{"compound": "La6SnTe8", "space_group": "P4/nmm, No. 129", "method": "ML-r2SCAN+rVV10", "imaginary relative permittivity (2nk) at 633 nm": 3.3}
{"compound": "V5Mo4Co", "space_group": "P4/mmm", "method": "ML-DFT-r2SCAN", "imaginary relative permittivity (2nk) at 633 nm": 28.5}
{"compound": "Bi2RhTi4", "space_group": "I4/mcm, No. 140", "method": "ML-DFT-r2SCAN", "imaginary relative permittivity (2nk) at 633 nm": 21.2}
{"compound": "Zn5Pt6Sc", "space_group": "Cmmm, No. 65", "method": "ML-DFT-r2SCAN", "imaginary relative permittivity (2nk) at 633 nm": 18.5}
{"compound": "Ru3Ti2Sc", "space_group": "Cmmm, No. 65", "method": "ML-DFT-r2SCAN", "imaginary relative permittivity (2nk) at 633 nm": 32.3}
{"compound": "ScRhAs", "space_group": "Pnma", "method": "ML-DFT-r2SCAN", "imaginary relative permittivity (2nk) at 633 nm": 18.1}
{"compound": "AlZn3", "space_group": "Pm-3m, No. 221", "method": "ML-DFT-r2SCAN", "imaginary relative permittivity (2nk) at 633 nm": 11.0}
{"compound": "GaPtIrNi", "space_group": "I-4m2, No. 119", "method": "ML-DFT-r2SCAN", "imaginary relative permittivity (2nk) at 633 nm": 25.8}
{"compound": "ScBi5S", "space_group": "P4/mmm", "method": "ML-DFT-r2SCAN", "imaginary relative permittivity (2nk) at 633 nm": 25.5}
{"compound": "Ba2Ag3Pd4", "space_group": "P-3m1, No. 164", "method": "ML-DFT-r2SCAN", "imaginary relative permittivity (2nk) at 633 nm": 14.1}
{"compound": "La6SiAs2P3", "space_group": "C2/m, No. 12", "method": "ML-r2SCAN+rVV10", "imaginary relative permittivity (2nk) at 633 nm": 6.9}
{"compound": "CuLaGe", "space_group": "I4_1md, No. 109", "method": "ML-DFT-r2SCAN", "imaginary relative permittivity (2nk) at 633 nm": 14.0}